Rough figures, taken from calculations and perturbed at random.

Based on approximate r2SCAN+rVV10, the work of separation for Fd-3m CoCr2O4(111) grown on P-3m1 PtS2(0001) is estimated at 0.20 J/m².
Using approximate DFT-HSE06, we find that the binding energy (positive if they attract) (between neutral defects) for a defect pair of F on the O site and La on the Hf site (F_O–La_Hf) in ferroelectric orthorhombic hafnia is about 5.4 eV.
[approximate PBE0] The transition level above valence band (+1/0) for a defect pair of Y on the Al site and Y on the Al site (Y_Al–Y_Al) in aluminum nitride is about 0.82 eV.
If approximate DFT-HSE06 is used for a defect pair of Ga on the Zn site and Li on the Zn site (Ga_Zn–Li_Zn) in zinc oxide (remark: a level of Li_Zn(0) may be missing; Li_Zn probably holds its hole too weakly here), the resulting binding energy (positive if they attract) (between neutral defects) is about 2.76 eV.
Question: For Sc in place of Ga or In at the interface of In0.25Ga0.75As on GaAs(001) (1.56×10¹⁴ per cm²), what is the shift of the band offsets (In0.25Ga0.75As less GaAs) in approximate DFT-r2SCAN? Answer: about -0.01 eV.
The approximate DFT-HSE06 functional places the transition level below conduction band (-2/-3) for a defect pair of Mg on the Hf site and an O-site vacancy (Mg_Hf–V_O) in monoclinic hafnia (remark: at or just beyond a band edge in HSE06) at about 0.36 eV.
Approximate DFT-HSE06 segregation energy (from the interior of In0.5Al0.5As) for In0.5Al0.5As on InP(001) with Cl incorporated interstitially at the interface (1.43×10¹⁴/cm²) (remark: a nearly equal site gives another shift): 0.13 eV.
With exchange and correlation described by approximate r2SCAN+rVV10 with HSE06 band edges, the valence offset (film less substrate) for a R-3 ZnPdF6(01-12)/P4_2/nmc ZrO2(001) junction is about -1.54 eV.
The segregation energy from the bulk that approximate r2SCAN (VASP, relaxed, force limit: 0.01) assigns to P for Si in plane 1 (site 3, with 1 Ti, 1 Ge and 2 Si as neighbours) at a contact of amorphous Ti0.50(Si,Ge)0.50 on Si0.5Ge0.5, sample 1 is about -0.79 eV.
Applied to As_i migration in zirconium silicate (I4_1/amd, zircon-type, -1 charge state), approximate DFT-r2SCAN gives the upper bound on the migration barrier (in all three dimensions) as 1.3 eV.
In the case of a defect pair of a N-on-O antisite and an O-site vacancy (N_O–V_O) in sinoite (disilicon dinitride oxide), the binding energy (positive if they attract) (between neutral defects) from approximate DFT-HSE06 is 0.18 eV.
[approximate r2SCAN+rVV10] The work of separation for P42/nmc Zn3P2(100) on Fm-3m SrF2(110) is about 1.0 J/m².
